monolayer PbI2 on Rh(100) | ML-r2SCAN+rVV10 | unrelaxed work of separation 1.9 J/m²